Approximate values from a learned model for real and hypothetical materials (not simulated directly).

[ML-r2SCAN] Cu1 Sc2 Sn2 in I-42d: Drude plasma frequency = 2.6 eV
[ML-r2SCAN] As2 La1 Ni3 in C2/m: Drude plasma frequency = 2.5 eV
[ML-r2SCAN] SrAuZn2Sn in Imm2: Drude plasma frequency = 5.4 eV
[ML-r2SCAN] Cr3 Mo2 V1 in Cmmm: Drude plasma frequency = 5.7 eV
[ML-r2SCAN] Pt2 Se1 Te1 in R3m: intraband plasma energy at the r2SCAN level = 5.8 eV
[ML-r2SCAN] Mn1 Zn1 Zr2 in I4/mmm: Drude plasma frequency = 3.4 eV
[ML-r2SCAN] LaPdPtAl2 in P4/nmm: Drude plasma frequency = 4.2 eV
[ML-r2SCAN] Ti3CoIr2 in P4/mmm: Drude plasma frequency = 4.0 eV
[ML-r2SCAN] Al1 Mn1 Pd1 in F-43m: Drude plasma frequency = 6.2 eV
[ML-r²SCAN+rVV10] Ag2 Ba1 La1 Sb2 in P-3m1: Drude plasma frequency = 2.3 eV
[ML-r2SCAN] Bi1 C3 Hf4 Tl1 in P21/m: Drude plasma frequency = 4.0 eV
[ML-r2SCAN] Sc4Ir3Yb16 in P4/mmm: Drude plasma frequency = 1.3 eV
[ML-r²SCAN+rVV10] Ag1 Au1 Rh1 in I41md: Drude plasma frequency = 4.7 eV
[ML-r2SCAN] Cu2 Pd5 Ti5 in C2/m: Drude plasma frequency = 2.5 eV
[ML-r2SCAN] Sr2Sc8Co5Rh5 in Pmmn: Drude plasma frequency = 2.0 eV
[ML-r2SCAN] Ge1 Ir4 Si3 in Pm: Drude plasma frequency = 4.4 eV
[ML-r2SCAN] Ac2 As1 Se1 in R-3m: Drude plasma frequency = 4.2 eV
[ML-r2SCAN] Ag1 Cu16 Sb11 Sr4 in Cmce: Drude plasma frequency = 2.8 eV
[ML-r2SCAN] Al9 Fe1 Ge6 Mn2 in Pbcn: Drude plasma frequency = 1.9 eV
[ML-r2SCAN] Ca1 In4 Mg15 in P4/mmm: Drude plasma frequency = 5.8 eV
[ML-r2SCAN] Al5 Cu1 Ni1 in Imma: Drude plasma frequency = 5.3 eV
[ML-r2SCAN] ZrAg2Au4Sc in R-3m: Drude plasma frequency = 4.6 eV
[ML-r2SCAN] Ag25 Cu12 Mn2 V3 Zn18 in Cmc21: Drude plasma frequency = 3.7 eV
[ML-r2SCAN] Hf3MnAl3Si2 in P-62m: Drude plasma frequency = 2.1 eV
[ML-r2SCAN] Al3 Hf1 Y1 in Cmcm: Drude plasma frequency = 3.6 eV
[ML-r2SCAN] P4 Ra1 Rh2 in I4/mmm: Drude plasma frequency = 3.8 eV
[ML-r2SCAN] Co4 P12 Yb1 in P3m1: Drude plasma frequency = 1.6 eV
[ML-r2SCAN] Sc5AgIn4 in P4/mmm: Drude plasma frequency = 3.3 eV
[ML-r2SCAN] Ba3AuIn3Ge2 in Cm: Drude plasma frequency = 2.3 eV
[ML-r2SCAN] Ni17 Te15 in Pm-3m: Drude plasma frequency = 2.8 eV
[ML-r2SCAN] Co1 Mn2 in Cmcm: Drude plasma frequency = 2.8 eV
[ML-r2SCAN] Fe1 Sb1 Ti1 in P42/mmc: Drude plasma frequency = 2.5 eV